Machine-learning estimates (not first-principles results)

We ran ML-r²SCAN on La2Ag5Zn5 (Pmmm) and found that its bulk resistivity at room temperature is 30.6 uOhm cm.
We ran ML-r²SCAN on BaIn₃Cu₁₆Se₁₂ (P4/mmm, tetragonal) and found that its bulk resistivity at room temperature is 96 uOhm cm.
When Co₃Ni₂Sb₂As₂ (P4mm, tetragonal) is calculated with ML-PBEsol, the bulk resistivity at room temperature is 19.7 uOhm cm.
When LaRu₂SiC (Cmcm, orthorhombic) is calculated with ML-PBEsol, the bulk resistivity at room temperature is 42.8 uOhm cm.